| Compound | Space group | System | Method | Result |
|---|---|---|---|---|
| Sc2Hf3Ru4 | C2/m | (31-2) surface | ML-DFT (r2SCAN) | E_ads of CO (r2SCAN) -2.81 eV |
| TaTi3N4 | C2/m | (31-1) facet | an ML model of the study of adsorption in HSE06+D4 (starting from r²SCAN's structures) | ΔE_H* (HSE06+D4) -0.39 eV |